Approximate values from a learned model for possibly hypothetical materials

ML-HSE06 hybrid DFT run on CsNO3 (Pmmn), (011) surface, from the bulk band edges finished: E_vac − E_VBM = 6.82 eV